Estimates, from a fitted model

# ML-estimated Debye temperature [K]; ML-estimated heat of formation [eV/atom]
barium bromochloride | 200, -2.83
NbS1.9Te0.1 | 280, -1.15
LaP12O4 | 330, -0.97
Nb3N5 | 610, -0.96
Ca4As2Pb | 240, -1.03
Y-Sc compound Y0.02Sc0.98 | 340, -0.14
Sb2Ni3Se2 | 240, -0.34
LaInCo2 | 240, -0.28
TmTlS2 | 210, -1.65
FeSiPd | 350, -0.44
TiSb3As3Se11 | 190, -0.34
Cd-Ni-Rh compound CdNi3Rh | 320, -0.06
calcium iron antimonide (CaFe2Sb2) | 220, -0.38
Y2Al3Mo4C3 | 460, -0.45
zirconium osmium phosphide (ZrOs4P2) | 340, -0.49
nickel aluminum germanide (NiAl7Ge8) | 360, -0.17
Mn0.4Co1.6SiPd | 370, -0.45
Zn0.36Cd0.64Te | 180, -0.53
chromium tin telluride (CrSnTe3) | 180, -0.31
Y-Ga compound YGa3 | 280, -0.59
Nd-Os compound NdOs2 | 200, -0.14
lutetium iron germanide (Lu2Fe3Ge5) | 300, -0.46
terbium platinum silicide (TbPt4Si12) | 300, -0.48
nickel aluminum boride (Ni3AlB2) | 540, -0.40